Estimated by a model fitted to DFT

formula  space group  case  method  remark  result
theta-aluminum oxide  C2/m  substitutional Re on the Al site adjacent to substitutional Ta on the Al site (ReAl–TaAl)  ML-predicted HSE06  shallow levels aren't counted  charge-state transition level (3+/2+) under the CBM 3.79 eV
HfO2  Pca21  Al on Hf's site next to interstitial Na  surrogate HSE06  shallow levels aren't counted  donor ionization energy (+/0) 5.4 eV
beta-silicon nitride  P6₃/m  substitutional C on the Si site adjacent to substitutional Ga on the Si site (CSi–GaSi)  estimated HSE06  shallow levels aren't counted  donor ionization energy (+/0) 5.66 eV
indium(III) phosphide  -  substitutional Fe on the In site adjacent to substitutional O on the P site (FeIn–OP)  ML-estimated HSE06  shallow levels aren't counted  donor ionization energy (+/0) 1.18 eV
ordered Hf₀.₅Zr₀.₅O₂  Pc  substitutional Ca on the Hf site adjacent to substitutional Fe on the Zr site (CaHf–FeZr), modeled as an ordered alloy  ML-HSE06  shallow levels aren't counted  charge-state transition level (3-/4-) under the CBM 1.97 eV
wurtzite beryllia  -  substitutional Cd on the Be site adjacent to substitutional In on the Be site (CdBe–InBe)  ML-HSE06  shallow levels aren't counted  charge-state transition level (-/3-) under the CBM 0.8 eV
monoclinic ZrO2  P21/c  W on Zr's site next to interstitial C  surrogate HSE06  shallow levels aren't counted  charge-state transition level (5+/4+) under the CBM 2.94 eV
zinc-blende SiGe  F-43m  As on Si's site next to interstitial Na, an ordered alloy  ML-predicted HSE06  shallow levels aren't counted  charge-state transition level (2+/0) under the CBM 0.25 eV
monoclinic gallium(III) oxide  -  substitutional Na on the Ga site adjacent to a Ga self-interstitial (Na_Ga–Gaᵢ)  estimated HSE06  shallow levels aren't counted  charge-state transition level (2+/+) under the CBM 3.55 eV
gallium(III) nitride  -  substitutional Ge on the Ga site adjacent to substitutional Na on the Ga site (GeGa–NaGa)  estimated HSE06  shallow levels aren't counted  charge-state transition level (0/-) under the CBM 2.44 eV
cubic Sc2O3  Ia-3  vacancy of O next to interstitial Sc  estimated HSE06  shallow levels aren't counted  charge-state transition level (3+/2+) under the CBM 2.05 eV
wurtzite AlN  P63mc  In on Al's site next to Ti on Al's site  surrogate HSE06  shallow levels aren't counted  charge-state transition level (0/-) under the CBM 0.7 eV
IGZO  P2/m  substitutional Ba on the Ga site adjacent to substitutional Na on the Ga site (BaGa–NaGa), modeled as an ordered alloy  estimated HSE06  shallow levels aren't counted  charge-state transition level (-/2-) under the CBM 1.54 eV
hafnium orthosilicate  I4₁/amd  substitutional Fe on the Hf site adjacent to substitutional P on the Hf site (FeHf–PHf)  ML-predicted HSE06  shallow levels aren't counted  charge-state transition level (3-/5-) under the CBM 0.78 eV
rhombohedral LaAlO3  R-3c  Ge on Al's site next to interstitial Fe  ML-estimated HSE06  shallow levels aren't counted  donor ionization energy (+/0) 0.49 eV
C-type yttria  -  substitutional Te on the O site adjacent to substitutional Zr on the Y site (TeO–ZrY)  ML-predicted HSE06  shallow levels aren't counted  charge-state transition level (-/2-) under the CBM 0.01 eV